Estimated by a model fitted to DFT

ML-predicted r2SCAN+rVV10 gives the interface between Os (0001) and LiGaO2 (100) (β-NaFeO2 type) (remark: this method failed a lab check: a work of adhesion's change between two substrates) a separation work of 2.02 J m-2.
ML-predicted r2SCAN+rVV10 gives tetragonal VNi3 (112)/hexagonal Zr (10-10) an ideal work of separation (W_sep) of 4.5 J m-2.
ML-predicted r2SCAN+rVV10 predicts that Y(0001) on Li2O(110) (antifluorite structure) (remark: this method failed a lab check: a work of adhesion's change between two substrates) has a separation work of 1.46 J m-2.
ML-predicted r2SCAN+rVV10 predicts that hexagonal Hf5Ge3 (0001)/cubic GaAs (111)A (remark: this method failed a lab check: work of separation) has an ideal work of separation (W_sep) of 2.7 J m-2.